Surrogate-model predictions

formula & symmetry & case & method & stabilization energy of the pair in Fe_Hf(-2) + O_i(-2) → Fe_Hf–O_i(-4) [eV] \\
\hline
HfZrO4 & Pc & Fe at a Hf site next to interstitial O, an ordered alloy & ML-estimated HSE06 & -0.05 \\